Machine-learning estimates, not calculations

crystal	system	theory	remark	result
polar orthorhombic HfO2	Ta-on-Hf substitution immediately neighbouring Sc substituting for Hf	ML-estimated HSE06	-	charge-conserving binding energy for Sc_Hf(-1) + Ta_Hf(-4) → Sc_Hf–Ta_Hf(-5) -0.42 eV
monoclinic ZrO2	first-neighbour pair formed by Sn on the Zr sublattice and an extra Cr atom between lattice sites	ML-estimated HSE06	shallow levels aren't counted	thermodynamic +2/+1 level above the valence band 2.73 eV
wurtzite GaN	Y atom occupying a Ga site beside Sr at a Ga site	ML-predicted HSE06	-	binding energy evaluated at the valence band's top 0.07 eV
4H-SiC	F_C-Li_i pair	ML-predicted HSE06	-	binding energy (positive if they attract) (F_C(+1) + Li_i(+1) → F_C–Li_i(+2)) 0.57 eV